Surrogate-model predictions

With estimated HSE, we obtain for Ag on Si's site next to Sb on C's site in 4H-SiC in P63mc an association energy (> 0 is attractive) for Ag_Si• + Sb_C• -> (Ag_Si-Sb_C)•• of 1.11 eV.

With estimated HSE, we obtain for the Cu-Na pair (Cuᵢ–Na_Al) in corundum (Al₂O₃) (remark: shallow levels aren't counted) an E(+2/+1) - E_VBM of 0.69 eV.

With ML-predicted r²SCAN, we obtain for Agᵢ migration in HfO₂ in Pca2₁ (polar orthorhombic, +2 charge state) a migration barrier of 1.67 eV.

With ML-HSE, we obtain for the Cu-Mn pair (Cuᵢ–Mn_Ga) in GaN an association energy (> 0 is attractive) for Mn_Ga′ + Cuᵢ• -> (Mn_Ga-Cuᵢ)× of 1.06 eV.

With ML-estimated HSE, we obtain for the Mg-Ca pair (Mg_Ga–Ca_Ga) in monoclinic Ga₂O₃ an association energy (> 0 is attractive) for Fermi level at the host's own trapped hole's level of 0.57 eV.